| crystal | functional | remark | threshold voltage shift [V] |
|---|---|---|---|
| amorphous SiO2/HfO2 stack with an oxide layer whose cations are 75% bismuth and 25% tin | ML-r2SCAN | a learned potential made the glass; this method failed a lab check; the HfO2 is largely crystalline | -0.538 |
| amorphous SiO2/HfO2 stack with an oxide layer whose cations are 75% yttrium and 25% thallium | ML-r2SCAN | a learned potential made the glass; this method failed a lab check; the HfO2 is largely crystalline | -0.619 |
| amorphous SiO2/HfO2 stack with an oxide layer whose cations are 75% tungsten and 25% tin | ML-r2SCAN | a learned potential made the glass; this method failed a lab check; the HfO2 is largely crystalline | -0.245 |
| amorphous SiO2/HfO2 stack with an oxide layer whose cations are 75% protactinium and 25% technetium | ML-r2SCAN | a learned potential made the glass; this method failed a lab check; the HfO2 is largely crystalline | -0.331 |